Estimates, from a fitted model

Columns: ML-estimated fundamental band gap [eV]; ML-estimated formation enthalpy [eV atom⁻¹]; ML-estimated Young's modulus [GPa]
GeSe₁.₇₅S₀.₂₅ 2.31 -0.36 32.0
NiS₀.₈₅Se₀.₁₅ 0.29 -0.48 130
KTmO₂ 6.08 -3.14 142
Mo0.94Ta0.06Se2 1.45 -0.79 81
ZrS₀.₃₃Se₁.₆₇ 1.19 -1.55 59
Cs6InSb3 0.85 -0.58 16.7
Co₁.₃₃Ni₁.₆₇N₂O₈ 3.08 -0.87 83
Sn₀.₁Ca₀.₉Se 2.99 -2.08 79